Estimates, from a fitted model

# ML-estimated bandgap [eV]; ML-estimated formation enthalpy [eV per atom]; ML-estimated thermal conductivity [W/(m K)]; ML-estimated hardness [GPa]
orthorhombic K₄Nb₂Te₁₁ (space group #29): 1.12, -0.66, 0.82, 1.16
Fe₂Se₃O₈.₄₆Te₀.₅₄: 2.66, -1.16, 2.06, 3.22
NaSb₄CBr₃O₆: 3.19, -1.33, 0.80, 1.54
elpasolite Cs₂NaEuF₆: 4.81, -3.49, 1.54, 2.39
Co0.95Mg0.05CO3: 3.91, -1.54, 4.86, 4.33
AsS₀.₆O₀.₄I: 1.99, -0.39, 1.08, 0.94
Na4MgGe2Se5.85S0.15: 2.55, -1.05, 0.70, 2.10
RbNiI3: 1.48, -0.86, 0.67, 0.87
Ga5SnSb3Te: 0.59, -0.22, 4.80, 3.55
orthorhombic PdSeS₀.₂₅O₀.₇₅ (space group #61): 0.92, -0.47, 5.5, 3.44
Rb₃H₁₂B₆BrO₄: 5.87, -0.95, 1.22, 1.53
Cs2Hf0.98Re0.02Cl6: 3.91, -2.30, 0.69, 0.88
Bi₀.₆Sb₀.₄SI: 1.65, -0.38, 0.67, 0.76
La₃WCl₂.₈₂Br₀.₁₈O₆: 3.86, -3.14, 1.50, 3.98
Dy₂CrSO₇: 3.26, -2.88, 2.66, 7.9
LaPS2O: 3.27, -2.01, 1.76, 2.72
CsNd₆TaTe₉Se₃: 0.68, -1.56, 0.56, 2.09
ErCu₀.₀₇₆₈Ni₀.₈₈₃₂Sb: 0.18, -0.92, 2.84, 5.3
orthorhombic NbSe₂I (space group #62): 0.88, -0.74, 1.80, 1.68
Pb₁.₅Ca₁.₅MgNb₂O₉: 3.49, -2.73, 1.37, 6.4
In₄Te₆Ga₂Se₃: 1.24, -0.52, 0.83, 1.99
rhombohedral Cr₁.₇₂Fe₀.₂₈O₃ (space group #167): 2.20, -2.27, 9.4, 17.1
NbCuO₂: 1.19, -1.93, 11.1, 6.1
K2Cs2B2O5: 4.93, -2.33, 1.08, 2.18
cubic Zn₀.₅Mg₀.₅Se (space group #216): 3.34, -1.16, 5.5, 1.48
Co₂NaO₁₀Ta₃: 2.66, -2.58, 2.11, 9.5
Zr₀.₁₄Ti₀.₈₆BrO: 1.74, -2.51, 2.64, 4.29
SrCrSi₂O₇: 3.42, -3.01, 2.84, 9.0
TiAg₂PbSe₄: 1.04, -0.59, 0.400, 1.22
Mg₃ZnTe₄: 2.96, -0.94, 4.18, 1.20
MgSc₂Te₄: 1.22, -1.30, 1.95, 2.08
Rb2LiTlBr6: 2.28, -1.42, 0.342, 0.58